Surrogate-model predictions for possibly hypothetical materials (not simulated directly):

We ran ML-r2SCAN+rVV10 on As4Hf3Se (Pbam) and found that its bulk modulus is 114 GPa. When Hf3Si2Sn3 (P-62m) is calculated with ML-r²SCAN, the bulk modulus is 109 GPa.